Learned estimates of DFT results (not first-principles results)

With ML-r2SCAN with hybrid band edges, we obtain for the 4H-SiC/Ti₀.₆Zr₀.₄O₁.₇₁N₀.₁₉ interface (remark: a learned potential made the glass; this method failed a lab check) a conduction band offset (Ti₀.₆Zr₀.₄O₁.₇₁N₀.₁₉ minus 4H-SiC) of -0.50 eV.
Calculations on a Zr₃Y gate on SiO₂ with ML-r²SCAN (remark: a learned potential made the glass) yield an unrelaxed W_sep of 3.06 J/m^2.
Calculations on Sc₃O(112̄2) (No. 193) with ML-r²SCAN yield a ΔE_CO* (r2SCAN) of -3.81 eV.
With ML-r²SCAN, we obtain for Ni₂TiIn(100) (No. 123) a surface energy γ of 1.92 J/m^2.
With ML-HSE06, we obtain for the (1-10) surface of LaY2B3O9 (P-1) (from the bulk band edges) an ionization potential (IP) of 7.50 eV.
Calculations on the ScRe₂/ZnSe (110) interface with ML-r²SCAN yield a specific interface energy γi of 0.16 J/m^2.
Calculations on Cd₇ZnNHTe₈ (No. 1) with ML-HSE06 yield a predicted band-gap energy of 1.36 eV.
With ML-r2SCAN+rVV10, we obtain for C₁₀H₃₀V₄NiCl₆ (No. 143) a me* of 26.7 mₑ.
With an ML model of a dielectric-dependent hybrid + SOC, we obtain for the junction between AgNbO₃ and Pb₀.₅Ba₀.₅SnO₃, pseudomorphic on Ba₀.₅Ca₀.₅TiO₃(001) (remark: this method failed a lab check) a ΔEc (Ba₀.₅Pb₀.₅SnO₃ relative to AgNbO₃) of 0.38 eV.
With ML-r²SCAN, we obtain for Ag₂AlScSe₄ (No. 87) a me* of 1.03 mₑ.
Calculations on the junction between Ca₀.₅Sr₀.₅TiO₃ and NaSbO₃, pseudomorphic on PbSnO₃(001) with an ML model of a dielectric-dependent hybrid + SOC (remark: this method failed a lab check) yield a ΔEv (Sr₀.₅Ca₀.₅TiO₃ relative to NaSbO₃) of 0.75 eV.
Calculations on BaSr₃U₂O₁₀ (No. 146) with ML-r²SCAN yield a bulk modulus of 93 GPa.
With ML-PBEsol, we obtain for Zr₂Ni₃Ge (No. 162) a predicted band-gap energy of 0.00 eV.
Calculations on amorphous Zr95La5 oxide with ML-r2SCAN+rVV10 (remark: a learned potential made the glass) yield a tensile modulus of 136 GPa.
With ML-r2SCAN+U+rVV10, we obtain for Li₂CrO₄(110) (No. 227) an ionization potential (IP) of 7.55 eV.
Calculations on Sr₃La₉In₂Ga₄ (No. 25) with ML-r2SCAN, quasi-harmonic to first order yield a direction-averaged linear expansion coefficient αL(300 K) computed with the r2SCAN functional of 12.9 ppm/°C.
Calculations on LiCaP(101̄2) (No. 186) with ML-r²SCAN yield a surface energy γ of 0.93 J/m^2.
Calculations on Sc3Zn2Ni14Mo2 (R-3) with ML-r²SCAN yield a G-modulus of 77 GPa.
With ML-HSE06 + SOC, we obtain for the junction between Cd₀.₂₅Mg₀.₇₅Se₀.₇₅Te₀.₂₅ and Zn₀.₇₅Cd₀.₂₅Se₀.₂₅Te₀.₇₅, pseudomorphic on GaSb(110) (remark: this method failed a lab check) a ΔEc (Zn₀.₇₅Cd₀.₂₅Se₀.₂₅Te₀.₇₅ relative to Cd₀.₂₅Mg₀.₇₅Se₀.₇₅Te₀.₂₅) of 0.03 eV.
Calculations on Si₃Os₂PdPt₂ (No. 147) with ML-r²SCAN yield a bulk modulus of 235 GPa.
With ML-r²SCAN, we obtain for Hf₆CrCo₄Ni₇RhW (No. 156) a plasma frequency ωp of 1.95 eV.
Calculations on Ga₃IrPd₂Au₃ (No. 189) with ML-r²SCAN yield a G-modulus of 39.3 GPa.
With ML-r²SCAN, we obtain for KAu₄Sn₂ (No. 120) a G-modulus of 17.5 GPa.
Calculations on the point defect P_Zn in ZnP₂O₄ (No. 14) with ML-DD-RSH-CAM (remark: further charges may be stable) yield a (0/1+) thermodynamic transition level above the valence band edge of 4.15 eV.